Learned estimates of DFT results for possibly hypothetical materials (not first-principles results)

When amorphous Sb31Ga14Te55 is calculated with ML-r²SCAN+rVV10 (remark: a learned potential made the glass), the mass density ρm is 5.67 g cm⁻³.
We ran ML-r²SCAN+rVV10 on a-Ga₂₇Sb₈Se₆₅ (remark: a learned potential made the glass) and found that its mass density ρm is 4.77 g cm⁻³.
We ran ML-r²SCAN+rVV10 on a-AlSiOxNy (Al:Si = 71:29, O:N = 68:32) (remark: a learned potential made the glass) and found that its mass density ρm is 3.02 g cm⁻³.
We ran ML-DFT-r2SCAN on a-In₂₈Mg₄₄N₁₃Zr₁₅ (remark: a learned potential made the glass) and found that its mass density ρm is 4.34 g cm⁻³.
When a-B₀.₉₃Al₀.₀₇O₁.₅ is calculated with ML-r²SCAN+rVV10 (remark: a learned potential made the glass), the mass density ρm is 2.05 g cm⁻³.
We ran ML-r²SCAN+rVV10 on amorphous Si50Al27Ca13Mo10 oxynitride with 31% N (remark: a learned potential made the glass) and found that its mass density ρm is 3.14 g cm⁻³.
We ran ML-r²SCAN+rVV10 on a-S₂₉Sb₁₉Te₅₂ (remark: a learned potential made the glass) and found that its mass density ρm is 5.07 g cm⁻³.
When a-Y₀.₅₈Nb₀.₄₂O₁.₉₂ is calculated with ML-r²SCAN+rVV10 (remark: a learned potential made the glass), the mass density ρm is 5.13 g cm⁻³.